# Neural-network predictions for known or invented materials (not first-principles results)

SrAcB2 in Fm-3m by an ML model of the bands' velocities (r2SCAN, with PBEsol's spin-orbit correction) => plasma energy in r2SCAN 3.92 eV
FeNi4AsTe2 in Pc by ML-r2SCAN => plasma frequency 2.64 eV
Sc5TiCu6 in Immm by ML-r2SCAN => plasma frequency 3.74 eV
LaCuAl in P-62m by ML-r2SCAN => plasma frequency 2.94 eV
ScTaB4 in Immm by ML-r2SCAN => plasma energy in r2SCAN 4.68 eV
Cu5Ge2 in P1 by ML-r2SCAN => plasma frequency 5.90 eV
ThMnAlGe in Cmcm by ML-r2SCAN => plasma frequency 2.07 eV
IrZnSn4 in C2/m by ML-r2SCAN => plasma frequency 4.42 eV
Sr5TlCoCu4Pd3 in Amm2 by ML-r2SCAN => plasma frequency 2.36 eV
Y2Sc3Ni2In in Cm by ML-r2SCAN => plasma frequency 2.17 eV
Ba2CaAl2Ga2Ag4 in Fm-3m by ML-r2SCAN => plasma frequency 3.37 eV
TiVMoCu in P4mm by ML-r2SCAN => plasma frequency 3.89 eV